{"compound": "OSn3", "space_group": "P-31c, #163", "method": "ML-r2SCAN", "mean linear thermal expansion at 300 K [ppm/K]": 13.2}
{"compound": "N4Sc3Ta", "space_group": "P3m1, #156", "method": "ML-r2SCAN, quasi-harmonic to first order", "mean linear thermal expansion at 300 K by r2SCAN [10⁻⁶/K]": 6.8}
{"compound": "BeMgSi", "space_group": "C2/m, #12", "method": "ML-r2SCAN, quasi-harmonic to first order", "mean linear thermal expansion at 300 K by r2SCAN [10⁻⁶/K]": 14.9}
{"compound": "NNbO3Ti", "space_group": "Imm2, #44", "method": "ML-r2SCAN, quasi-harmonic to first order", "mean linear thermal expansion at 300 K by r2SCAN [10⁻⁶/K]": 5.5}